Estimates for ideal, clean interfaces

compound	functional	remark	result
Fm-3m Ir(100) on Pm-3m NdZn(100)	ML-estimated r²SCAN+rVV10	-	work of separation (WoS) 4.72 J m-2
N-terminated Ta2N(−12−11)–Pt3Sn(111) interface	ML-estimated r²SCAN+rVV10	this method has passed no lab check, and failed one on pairs that react	interfacial cleavage energy 3.2 J m-2
β-W(110)/hexagonal AlN(10-10)	ML-estimated r²SCAN+rVV10	this method failed a lab check: work of separation	work of separation (WoS) 2.78 J m-2
TiSi2(010) [Cmcm]/orthorhombic Ta3I7(001)	ML-estimated r²SCAN+rVV10	this method failed a lab check: work of separation	work of separation (WoS) 0.77 J m-2
ZnF2(110)–CuZn(110) interface	ML-estimated r²SCAN+rVV10	this method failed a lab check: a work of adhesion's change between two substrates	interfacial cleavage energy 0.6 J m-2
rhombohedral SmSI(0001)/tetragonal La2O2Te(103)	ML-estimated r²SCAN+rVV10	-	work of separation (WoS) 0.37 J m-2
orthorhombic RuP2(010)/trigonal Sm2O2S(01-11)	ML-estimated r²SCAN+rVV10	-	work of separation (WoS) 0.83 J m-2
L12 NbIr3(111)/cubic TiIr3(110)	ML-estimated r²SCAN+rVV10	-	work of separation (WoS) 4.97 J m-2